{"formula": "triclinic Ba4Zn3Cl8F14", "sg": "P1, no. 1", "xc": "ML-DD-r2SCANH with spin-orbit coupling", "estimated E_gap [eV]": 4.94}
{"formula": "rhombohedral barium radium iridium fluoride (BaRa3Ir4F24)", "sg": "R-3, no. 148", "xc": "ML-HSE06", "estimated E_gap [eV]": 1.94}